Values estimated by a neural network (not simulated directly):

Calculations on GaZn6RhSb8 (P1, triclinic) with ML-r2SCAN+rVV10 yield an estimated band gap of 0.00 eV.
Calculations on Ga2AsSb (001) covered by Nb3In with ML-r2SCAN yield an interface energy of 0.41 J/m².
With ML-HSE06, we obtain for NpTlF8 (P4/nmm, tetragonal) an estimated band gap of 3.01 eV.
With ML-HSE06, we obtain for Ag on Sc's site in YScO3 (P63cm) (remark: further charges may be stable) a transition level above valence band (0/-1) of 1.44 eV.
With ML-r2SCAN with HSE06 band edges, we obtain for Zr5Te4 on GaAs(110) (remark: this method failed a lab check) an electron barrier of 0.62 eV.
With ML-r2SCAN, we obtain for Ga2Mn2CaN (P4/mmm, tetragonal) a mean linear thermal expansion at 300 K of 13.7 ppm/K.
Calculations on monolayer TiS3 on Fe(110) with ML-r2SCAN+rVV10 yield a unrelaxed work of separation of 3.70 J/m².
Calculations on Zn15Rh2La2 (R-3m, rhombohedral) with ML-r2SCAN yield an estimated band gap of 0.00 eV.